# Values estimated by a neural network for materials that may not exist (not calculations)

ScTe in Fm-3m, Te–Sc antisite pair, charge: 0
functional: ML-DFT-r2SCAN
formation energy of a pair of neighbouring anti-site defects: 5.62 eV

CrNi3 in P4/mmm, Cr–Ni antisite pair, charge: 0
functional: ML-DFT-r2SCAN
formation energy of a pair of neighbouring anti-site defects: 0.43 eV

PrScSiO5 in C2/c, Pr and Sc on each other's sites, charge: 0
functional: ML-DFT-r2SCAN
formation energy of a pair of neighbouring anti-site defects: 1.96 eV

Sn4PdIr2 in R-3m, Pd–Ir antisite pair, charge: 0
functional: ML-DFT-r2SCAN
formation energy of a pair of neighbouring anti-site defects: 0.20 eV

Fe3GaC in Pm-3m, Ga and Fe on each other's sites, charge: 0
functional: ML-DFT-r2SCAN
formation energy of a pair of neighbouring anti-site defects: 1.93 eV

CaHfVP2 in Pnma, V and Hf on each other's sites, charge: 0
functional: ML-DFT-r2SCAN
formation energy of a pair of neighbouring anti-site defects: 1.60 eV

Y3Fe7B2 in R-3m, B and Fe on each other's sites, charge: 0
functional: ML-DFT-r2SCAN
formation energy of a pair of neighbouring anti-site defects: 1.73 eV

InAl2Te3 in P6_3/mmc, Al–Te antisite pair, charge: 0
functional: ML-r²SCAN+rVV10
formation energy of a pair of neighbouring anti-site defects: 2.92 eV

Ni2BiSe3 in P-3m1, Bi–Ni antisite pair, charge: 0
functional: ML-DFT-r2SCAN
formation energy of a pair of neighbouring anti-site defects: 2.07 eV

CuFeBi in Pnma, Fe–Cu antisite pair, charge: 0
functional: ML-DFT-r2SCAN
formation energy of a pair of neighbouring anti-site defects: 0.50 eV

Be4TeSe3 in R3m, Te–Be antisite pair, charge: 0
functional: ML-r²SCAN+rVV10
formation energy of a pair of neighbouring anti-site defects: 6.85 eV

Zr3P in Cmcm, P–Zr antisite pair, charge: 0
functional: ML-DFT-r2SCAN
formation energy of a pair of neighbouring anti-site defects: 3.83 eV

Fe2H3P3O9 in P6_3/m, H–O antisite pair, charge: 0
functional: ML-r²SCAN+U
formation energy of a pair of neighbouring anti-site defects: 1.86 eV

HfTi3 in Cmcm, Hf–Ti antisite pair, charge: 0
functional: ML-DFT-r2SCAN
formation energy of a pair of neighbouring anti-site defects: 0.22 eV

Al3Zr2Sc in Imma, Al–Zr antisite pair, charge: 0
functional: ML-DFT-r2SCAN
formation energy of a pair of neighbouring anti-site defects: 1.26 eV

Mg2PoS in I-42d, S–Po antisite pair, charge: 0
functional: ML-r²SCAN+rVV10
formation energy of a pair of neighbouring anti-site defects: 0.09 eV

CdBi2O4 in I4_1/amd, Cd–Bi antisite pair, charge: 0
functional: ML-DFT-r2SCAN
formation energy of a pair of neighbouring anti-site defects: 1.34 eV

MoMg3N4 in Pmn2_1, Mo–Mg antisite pair, charge: 0
functional: ML-DFT-r2SCAN
formation energy of a pair of neighbouring anti-site defects: 4.84 eV

C22H40N2O4 in P-1, C and O on each other's sites, charge: 0
functional: ML-r²SCAN+rVV10
formation energy of a pair of neighbouring anti-site defects: 2.46 eV

CuFe7 in Fm-3m, Cu–Fe antisite pair, charge: 0
functional: ML-DFT-r2SCAN
formation energy of a pair of neighbouring anti-site defects: -0.20 eV

InAl3B6As8P2 in P-3m1, Al–In antisite pair, charge: 0
functional: ML-r²SCAN+rVV10
formation energy of a pair of neighbouring anti-site defects: -0.18 eV

BeB2O4 in P-1, Be–B antisite pair, charge: 0
functional: ML-DFT-r2SCAN
formation energy of a pair of neighbouring anti-site defects: 0.74 eV

Ti11MnRuRh in F222, Mn and Ru on each other's sites, charge: 0
functional: ML-DFT-r2SCAN
formation energy of a pair of neighbouring anti-site defects: -0.27 eV

In10Sn4Mo6O35 in R3, In and Mo on each other's sites, charge: 0
functional: ML-r²SCAN+U
formation energy of a pair of neighbouring anti-site defects: 0.67 eV